Estimates for ideal, clean interfaces

ML-estimated r2SCAN+rVV10 run on Bi2Ir2O7(100) with a TmAu(100) overlayer finished: work of separation = 4.34 J/m2
ML-estimated r2SCAN+rVV10 run on P63/mmc CuAlO2(11-20) on Pnna BiTaO4(010) finished: work of separation = 1.06 J/m2
ML-estimated r2SCAN+rVV10 run on cubic ZnS(100) with a Cr5B3(101) overlayer (remark: this method failed a lab check: work of separation) finished: work of separation = 2.7 J/m2
ML-estimated r2SCAN+rVV10 run on AlInN2(100) [wurtzite (11-20)] with a PtSi(100) overlayer (remark: this method failed a lab check: work of separation) finished: work of separation = 3.14 J/m2
ML-estimated r2SCAN+rVV10 run on Ba2HfS4(001) with a LaSn3(111) overlayer (remark: this method failed a lab check: work of separation) finished: work of separation = 0.6 J/m2
ML-estimated r2SCAN+rVV10 run on R-3m HgIn(10-14) on P4/nmm ZrS(001) finished: work of separation = 0.82 J/m2
ML-estimated r2SCAN+rVV10 run on V(110) with a LaS(100) overlayer finished: work of separation = 2.12 J/m2
ML-estimated r2SCAN+rVV10 run on monoclinic BiVO4(11-1) with a Cr3C(001) overlayer (remark: this method failed a lab check: work of separation) finished: work of separation = 2.54 J/m2
ML-estimated r2SCAN+rVV10 run on NbRuSb(110) with an Au(111) overlayer (remark: this method failed a lab check: work of separation) finished: work of separation = 2.45 J/m2
ML-estimated r2SCAN+rVV10 run on Fe3C(010) with a LaZn(110) overlayer finished: work of separation = 2.78 J/m2
ML-estimated r2SCAN+rVV10 run on Bi4Si3O12(110) with a ZnSe(110) overlayer finished: work of separation = 0.45 J/m2
ML-estimated r2SCAN+rVV10 run on GaAs(110) with a ScGe2(021) overlayer (remark: this method failed a lab check: work of separation) finished: work of separation = 1.35 J/m2